(131) V5HfN6 surface [C2/m] | ML-r²SCAN | energy of adsorption of OH (r²SCAN meta-GGA) -1.2 eV
(100) AlCu3Er3Si2 surface [Cmc21] | ML-r²SCAN | surface energy 1.7 J m⁻²
VCr [P4/mmm] | ML-r2SCAN, quasi-harmonic to first order | mean linear thermal expansion coefficient at room temperature from r2SCAN 10 ×10⁻⁶ K⁻¹
a-P21.3Si13.6O33.8N31.2 | ML-r2SCAN+rVV10 (remark: a learned potential made the glass) | material density 2.8 g/cm³
Hg0.625Cd0.375S–In0.1875Al0.75Ga0.0625As heterointerface, strained to InP (001) | ML-HSE06 with spin–orbit coupling (remark: this method failed a lab check) | valence-band edge of Hg0.625Cd0.375S above that of In0.1875Al0.75Ga0.0625As -0.5 eV
RhNiTi2 [P21/m] | ML-r²SCAN | G-modulus 50 GPa
amorphous Si34Sb8Se58 | ML-r2SCAN+D3 (remark: a learned potential made the glass) | predicted electronic gap not counting tail states 2.0 eV
nickel germanide (001) [Pnma] deposited on tungsten trioxide (001) [P4/nmm] | ML-r2SCAN+rVV10 with HSE06 band edges (remark: this method failed a lab check) | n-SBH -0.7 eV
RhIr7ZnLi3 [P2/m] | ML-r²SCAN | plasma energy 5.4 eV
CdPbSbP [Cc] | ML-r2SCAN+rVV10 | G-modulus 19 GPa
VLa3O6 [Cmc21] | ML-r2SCAN, quasi-harmonic to first order | mean linear thermal expansion coefficient at room temperature from r2SCAN 9 ×10⁻⁶ K⁻¹
Cr2NiS4 [P21212], bismuth-on-nickel substitution | ML-DD-RSH-CAM (remark: further charges may be stable) | (+/0) defect level above the top of the valence band 1.2 eV
amorphous Sb35W31Te34 | ML-r2SCAN+rVV10 (remark: a learned potential made the glass) | material density 8.3 g/cm³
(110) Ni3In3Ti4Ge5 surface [C222] | ML-RPBE | DFT (RPBE) adsorption energy for H* -0.4 eV
SnF4 [I41/a] | ML-r2SCAN+U and HSE06 | static relative permittivity 8
(001) Al6Co5 surface [Immm] | ML-r²SCAN | WF 4.7 eV